Rough figures, taken from calculations and perturbed at random.

If approximate r2SCAN+rVV10 with HSE06 band edges is used for monolayer MoS$_2$ contacted by Sn(101) (remark: this method failed a lab check: a barrier's change between two contacts, against spectra), the resulting p-type barrier height is 1.54 eV.
Within the approximate r2SCAN+rVV10 with HSE06 band edges approximation, the p-type barrier height for an Ir$_2$P(100) (Fm-3m)/MgTe(11-20) (P6$_3$mc) Schottky contact (remark: this method failed a lab check: a barrier's change between two metals on one substrate) takes the value about 2.47 eV.
Density functional theory with approximate r2SCAN with HSE06 band edges puts the p-type barrier height for NiP on diamond(110) (remark: this method failed its lab check) at about 1.03 eV.
The p-type barrier height obtained with approximate r2SCAN+rVV10 with HSE06 band edges for a Pd$_2$Ge(10-10) (P-62m)/SrZrN$_2$(10-14) (R-3m) Schottky contact (remark: this method failed a lab check: a barrier's change between two metals on one substrate) is about 1.5 eV.
The p-type barrier height that approximate r2SCAN with HSE06 band edges assigns to Ca$_2$In on a GaN(0001) substrate (remark: this method failed its lab check) is about 2.1 eV.
Result for HfNi$_2$Si$_2$ on an In$_2$AsP(001) substrate (remark: this method failed its lab check), approximate r2SCAN with HSE06 band edges level, p-type barrier height: 0.49 eV.
